{"formula": "Y3Mg3NiZn2", "sg": "P-62m", "xc": "ML-r2SCAN", "bulk modulus K [GPa]": 61}
{"formula": "FeBe₂Al₄", "sg": "#63", "xc": "ML-r2SCAN", "ΔE_f [eV per atom]": -0.02}
{"formula": "Ag3IF2", "sg": "C2/m", "xc": "ML-r2SCAN", "hole mass [m₀]": 1.26}
{"formula": "La₂In₃Fe₂Ni₆₂Sn₃", "sg": "#65", "xc": "ML-r2SCAN", "ΔE_f [eV per atom]": -0.07}
{"formula": "TaPt3 on InAlP2(001)", "xc": "ML-r2SCAN", "interface energy [J/m^2]": 0.83}
{"formula": "Nb₂Mn₃", "sg": "#123", "xc": "ML-r2SCAN", "modulus of rigidity [GPa]": 71}
{"formula": "BeCdTe₂ (112̄0) surface", "sg": "#160", "case": "from the bulk band edges", "xc": "ML-HSE06", "IP [eV]": 5.45}
{"formula": "IrTe₂/1L WSe₂", "xc": "ML-r²SCAN+rVV10", "work per unit area to rigidly separate the interface [J/m^2]": 0.32}
{"formula": "Cr₂VO₅", "sg": "#141", "case": "calculated at 300 K", "xc": "ML-r²SCAN+U", "isotopically pure κ_ph [W/m-K]": 15.6}
{"formula": "ZnTi₂O₂(PO₄)₂ (100) surface", "sg": "#14", "case": "from the bulk band edges", "xc": "ML-r2SCAN", "IP [eV]": 8.46}
{"formula": "BaW₃O₁₀", "sg": "#14", "xc": "ML-r²SCANh", "ΔE_f [eV per atom]": -2.52}
{"formula": "LaSi deposited on O-terminated diamond(001)", "xc": "ML-r2SCAN", "interface energy [J/m^2]": -4.81}
{"formula": "C8H24Ge2SnP", "sg": "P-1", "xc": "ML-r²SCAN+rVV10", "hole mass [m₀]": 5.8}
{"formula": "Ta₄NiRh (100) surface", "sg": "#97", "xc": "ML-r2SCAN", "work function [eV]": 4.22}
{"formula": "CrRhAl₄", "sg": "#71", "xc": "ML-r2SCAN", "bare plasma frequency ω_pl [eV]": 2.59}
{"formula": "Rb₃AlS₃", "sg": "#14", "xc": "ML-r²SCAN and r²SCAN+rVV10", "electronic part of the relative permittivity (ε_el)": 3.27}
{"formula": "melt-quenched amorphous Al₀.₇₆Si₀.₂₄O₁.₃₀₂N₀.₂₁₂", "xc": "ML-r²SCAN+rVV10", "remark": "a learned potential made the glass", "energy of formation [eV per atom]": -2.85}
{"formula": "Ga₂AsP", "sg": "#115", "case": "carbon-on-arsenic substitution (C_As)", "xc": "ML-HSE06", "remark": "further charges may be stable", "acceptor ionization energy (−1/0) [eV]": 0.02}
{"formula": "SrMg₂N₂", "sg": "#164", "case": "nitrogen vacancy (V_N), in the growth environment that most promotes this defect", "xc": "ML-r²SCAN with HSE06 band edges", "remark": "further charges may be stable", "midgap formation energy [eV]": 1.16}
{"formula": "MgGeSb2", "sg": "I-42d", "case": "(101) surface, from the bulk band edges", "xc": "ML-r²SCAN+rVV10", "IP [eV]": 4.33}
{"formula": "InAlMoO₆", "sg": "#163", "xc": "ML-r2SCAN", "remark": "without LO-TO splitting", "highest phonon wavenumber at q = 0 (without LO–TO splitting) [cm^-1]": 813}
{"formula": "NbSi₂ deposited on diamond(111)", "xc": "ML-r²SCAN with HSE06 band edges", "remark": "this method failed a lab check", "n-type Schottky barrier height [eV]": 4.16}
{"formula": "Y₃Si₅ deposited on AlGaSb₂(001)", "xc": "ML-r2SCAN", "interface energy [J/m^2]": 0.27}
{"formula": "I4/mmm SrGa₄(101)/Pmn2₁ Cu₂HgSiSe₄(010)", "xc": "ML-r²SCAN+rVV10 with HSE06 band edges", "remark": "this method failed a lab check", "n-type Schottky barrier height [eV]": 0.12}